{"compound": "Au3BS3", "space_group": "R-3", "method": "ML-r2SCAN meta-GGA", "electron effective mass along the c axis [m_e]": 0.6}
{"compound": "Sr2BeAs2", "space_group": "Ibam", "method": "ML-r2SCAN+rVV10", "electron effective mass along the c axis [m_e]": 0.5}
{"compound": "GeHfS4", "space_group": "C2/m", "method": "ML-r2SCAN+rVV10", "electron effective mass along the c axis [m_e]": 0.4}
{"compound": "Ag2HgP8", "space_group": "P21/c", "method": "ML-r2SCAN+rVV10", "electron effective mass along the c axis [m_e]": 0.5}
{"compound": "Ga5In3O14Pd", "space_group": "P321", "method": "ML-r2SCAN meta-GGA", "electron effective mass along the c axis [m_e]": 2.5}
{"compound": "HNSi", "space_group": "Pmn21", "method": "ML-r2SCAN meta-GGA", "electron effective mass along the c axis [m_e]": 0.7}
{"compound": "F6FeFrIn", "space_group": "P21/c", "method": "ML-r2SCAN+U", "electron effective mass along the c axis [m_e]": 0.5}
{"compound": "O7Sn2Sr3", "space_group": "I4/mmm", "method": "ML-r2SCAN meta-GGA", "electron effective mass along the c axis [m_e]": 0.5}